Values estimated by a neural network for real and hypothetical materials (not calculations).

According to ML-DFT (r2SCAN), ZrLaP2 in R-3m, #166 has a highest plasma frequency of 4.7 eV.

At the ML-DFT (r2SCAN) level, Zr2CdSe4 in C2/m, #12 shows a highest plasma frequency of 3.4 eV.

According to ML-DFT (r2SCAN), CaPt3Ge in I4mm has a highest plasma frequency of 3.6 eV.

At the ML-DFT (r2SCAN) level, Sc15Zr5Y3Ca in P3, #143 shows a highest plasma frequency of 2.0 eV.

According to ML-DFT (r2SCAN), Pd5Te in Cmmm, #65 has a highest plasma frequency of 4.6 eV.

According to ML-DFT (r2SCAN), Zn5Co2Ti4 in P2/m, #10 has a highest plasma frequency of 3.3 eV.

According to ML-DFT (r2SCAN), Ag2FeSc3 in P4/mmm, #123 has a highest plasma frequency of 4.8 eV.

According to ML-DFT (r2SCAN), AlCu8Ca3 in R3m, #160 has a highest plasma frequency of 4.1 eV.

According to ML-DFT (r2SCAN), Pt2FeAl in Pmmm has a highest plasma frequency of 6.2 eV.

According to ML-DFT (r2SCAN), Al3Zn4AuY2 in P-4m2, #115 has a highest plasma frequency of 5.4 eV.

According to ML-DFT (r2SCAN), ZnTiLa6 in I4/mmm, #139 has a highest plasma frequency of 2.9 eV.

According to ML-DFT (r2SCAN), MnSrAs2 in P4/nmm, #129 has a highest plasma frequency of 5.0 eV.